ML estimates for possibly hypothetical materials:

When the BaSi<sub>2</sub>O<sub>5</sub>(100)/InP(111)A heterojunction, coincidence cell 2 is calculated with ML-r²SCAN+rVV10 with HSE06 band edges, the conduction offset (film less substrate) is 1.9 eV.

When the Bi<sub>2</sub>O<sub>2</sub>Se(103)/CrCl<sub>3</sub>(0001) heterojunction is calculated with ML-r²SCAN+rVV10 with HSE06 band edges, the conduction offset (film less substrate) is -0.3 eV.

We ran ML-r²SCAN+rVV10 with HSE06 band edges on P63/mmc WS2(0001) on P42/nmc HfO2(100) and found that its conduction offset (film less substrate) is -3.3 eV.

We ran ML-r²SCAN+rVV10 with HSE06 band edges on the ScN(100)/GaAs(110) heterojunction and found that its conduction offset (film less substrate) is -0.7 eV.

When the Ba<sub>2</sub>ZnBi<sub>2</sub>(010)/cubic CuI(111)A heterojunction, coincidence cell 3 is calculated with ML-r²SCAN+rVV10 with HSE06 band edges, the conduction offset (film less substrate) is -1.0 eV.

When P-43n Ag3PO4(110) on Cc Cu2SiS3(010) is calculated with ML-r²SCAN+rVV10 with HSE06 band edges, the conduction offset (film less substrate) is -1.5 eV.

When the Sr<sub>2</sub>ZnN<sub>2</sub>(001)/triclinic HfZrO<sub>4</sub>(001) [baddeleyite (001)] heterojunction is calculated with ML-r²SCAN+rVV10 with HSE06 band edges, the conduction offset (film less substrate) is -0.8 eV.

We ran ML-r²SCAN+rVV10 with HSE06 band edges on the InSe(0001) (P6<sub>3</sub>/mmc)/ZnPdF<sub>6</sub>(0001) heterojunction and found that its conduction offset (film less substrate) is 0.6 eV.

When the MgPdF<sub>6</sub>(0001)/BaO(100) heterojunction is calculated with ML-r²SCAN+rVV10 with HSE06 band edges, the conduction offset (film less substrate) is -1.9 eV.

We ran ML-r²SCAN+rVV10 with HSE06 band edges on the Cu<sub>2</sub>CdSiTe<sub>4</sub>(001)/6H SiC(0001)B heterojunction and found that its conduction offset (film less substrate) is -1.1 eV.

When the Na<sub>4</sub>OI<sub>2</sub>(001)/SrSnO<sub>3</sub>(001) heterojunction is calculated with ML-r²SCAN+rVV10 with HSE06 band edges, the conduction offset (film less substrate) is 1.9 eV.

When the CaCl<sub>2</sub>(010)/CdF<sub>2</sub>(111) heterojunction is calculated with ML-r²SCAN+rVV10 with HSE06 band edges, the conduction offset (film less substrate) is 3.7 eV.

We ran ML-r²SCAN+rVV10 with HSE06 band edges on the 4H SiC(10-10)/ε-GaSe(0001) heterojunction and found that its conduction offset (film less substrate) is 0.9 eV.

When the Rb<sub>2</sub>Te(111)/Sb<sub>2</sub>S<sub>3</sub>(100) heterojunction, coincidence cell 2 is calculated with ML-r²SCAN+rVV10 with HSE06 band edges, the conduction offset (film less substrate) is 1.7 eV.

When the ZnWO<sub>4</sub>(110)/MgSe(100) heterojunction is calculated with ML-r²SCAN+rVV10 with HSE06 band edges, the conduction offset (film less substrate) is -1.1 eV.

We ran ML-r²SCAN+rVV10 with HSE06 band edges on the tetragonal GeO<sub>2</sub>(100)/Ge<sub>3</sub>N<sub>4</sub>(10-10) heterojunction and found that its conduction offset (film less substrate) is -2.1 eV.